These calculated values have been blurred a little, so none is exact

{"formula": "cubic BAs", "sg": "F-43m", "case": "As on B's site next to a vacancy of B", "xc": "approximate HSE06", "binding energy E_b for E_F at the VBM (positive if bound) [eV]": 0.49}
{"formula": "wurtzite AlN", "sg": "P6_3mc", "case": "B on the Al site paired with O on the N site", "xc": "approximate HSE06", "binding energy E_b for B_Al^0 + O_N^+ ⇌ (B_Al-O_N)^+ (positive if bound) [eV]": 1}
{"formula": "diamond cubic Si", "sg": "Fd-3m", "case": "Ge on Si's site next to Zn on Si's site", "xc": "approximate HSE06", "binding energy E_b for E_F at the CBM (positive if bound) [eV]": 0.33}
{"formula": "wurtzite GaN", "sg": "P6_3mc", "case": "Cd on the Ga site paired with P on the N site", "xc": "approximate HSE06", "remark": "Cd_Ga–P_N can rearrange into a lower defect", "binding energy E_b for Cd_Ga^- + P_N^0 ⇌ (Cd_Ga-P_N)^- (positive if bound) [eV]": -0.54}
{"formula": "o-HfO2", "sg": "Pca2_1", "case": "Sc on the Hf site paired with Y on the Hf site", "xc": "approximate HSE06", "remark": "the host may rearrange around Sc_Hf–Y_Hf(0)", "binding energy E_b for neutral pair from neutral constituents (positive if bound) [eV]": 0.77}
{"formula": "cubic In2O3", "case": "Hf on the In site paired with Hf on the In site", "xc": "approximate HSE06", "binding energy E_b for neutral pair from neutral constituents (positive if bound) [eV]": -0.34}
{"formula": "β-Ga2O3", "sg": "C2/m", "case": "Be on the Ga site paired with Ca on the Ga site", "xc": "approximate HSE06", "remark": "the host may rearrange around Be_Ga–Ca_Ga(+1)", "binding energy E_b for Be_Ga^+ + Ca_Ga^0 ⇌ (Be_Ga-Ca_Ga)^+ (positive if bound) [eV]": 1.63}
{"formula": "quartz (SiO2)", "sg": "P3_221", "case": "Sn on the Si site paired with an O interstitial", "xc": "approximate HSE06", "remark": "the host may rearrange around Sn_Si–O_i(-1)", "binding energy E_b for Sn_Si^0 + O_i^- ⇌ (Sn_Si-O_i)^- (positive if bound) [eV]": 1}
{"formula": "HfZrO4", "sg": "Pc", "case": "Al on Zr's site next to a vacancy of O, an ordered alloy", "xc": "approximate HSE06", "binding energy E_b for neutral pair from neutral constituents (positive if bound) [eV]": 3.9}
{"formula": "cubic Sc2O3", "case": "O vacancy paired with a Sc vacancy", "xc": "approximate HSE06", "remark": "the host may rearrange around v_O–v_Sc(+2)", "binding energy E_b for V_O^2+ + V_Sc^0 ⇌ (V_O-V_Sc)^2+ (positive if bound) [eV]": 1.32}
{"formula": "monoclinic ZrO2", "sg": "P21/c", "case": "F on O's site next to interstitial H", "xc": "approximate HSE06", "binding energy E_b for E_F at the CBM (positive if bound) [eV]": 0.02}
{"formula": "cubic diamond (C)", "case": "substitutional Si paired with substitutional Sn", "xc": "approximate HSE06", "remark": "Si_C–Sn_C(-2) may not be converged", "binding energy E_b for Si_C^0 + Sn_C^0 + 2 e⁻ ⇌ (Si_C-Sn_C)^2- (positive if bound) [eV]": -1.56}
{"formula": "4H-SiC", "case": "B on the Si site paired with a C interstitial", "xc": "approximate HSE06", "binding energy E_b for neutral pair from neutral constituents (positive if bound) [eV]": 4.57}
{"formula": "rutile SnO2", "sg": "P42/mnm", "case": "Sb on Sn's site next to a vacancy of O", "xc": "approximate HSE06", "binding energy E_b for Sb_Sn^+ + V_O^2+ ⇌ (Sb_Sn-V_O)^3+ (positive if bound) [eV]": -0.93}
{"formula": "anatase (TiO2)", "case": "Mg on the Ti site paired with H in an interstitial position", "xc": "approximate HSE06", "binding energy E_b for E_F at midgap (positive if bound) [eV]": 0.31}
{"formula": "wurtzite ZnO", "case": "Cl on the O site paired with Cu on the Zn site", "xc": "approximate HSE06", "binding energy E_b for neutral pair from neutral constituents (positive if bound) [eV]": 1.06}